Task: estimate the ML-r2SCAN+rVV10 result for La2ReGa3 in No. 194.
Answer: energy of formation -0.46 eV/atom

Task: estimate the ML-r2SCAN+U result for Zn4P16S33O11 in No. 5.
Answer: energy of formation -0.80 eV/atom

Task: estimate the ML-r²SCAN result for Sn3AsTe2 in No. 15.
Answer: energy of formation -0.15 eV/atom

Q: What does ML-r²SCAN give for Ti2SiN4 in R-3?
A: The energy of formation is -1.43 eV/atom.

Task: estimate the ML-r²SCAN result for La8Ca5Sb in I-4.
Answer: energy of formation -0.18 eV/atom

Q: What does ML-r²SCAN give for Ga5Fe2Te3Pd3Pt4 in No. 2?
A: The energy of formation is -0.43 eV/atom.

Q: What does ML-r²SCAN give for La10Ga4SiSn10Ru3 in C2/m?
A: The energy of formation is -0.77 eV/atom.

Q: What does ML-HSE give for BaLaSn2O5N in No. 26?
A: The energy of formation is -2.03 eV/atom.

Task: estimate the ML-r²SCAN result for Tm4MgCo in C2.
Answer: energy of formation -0.09 eV/atom

Task: estimate the ML-r²SCAN result for Zr8CoPd5 in No. 2.
Answer: energy of formation -0.48 eV/atom

Q: What does ML-r²SCAN give for EuNi2GeSi in No. 107?
A: The energy of formation is -0.64 eV/atom.

Task: estimate the ML-r²SCAN result for Ca8NiAg2 in No. 21.
Answer: energy of formation -0.09 eV/atom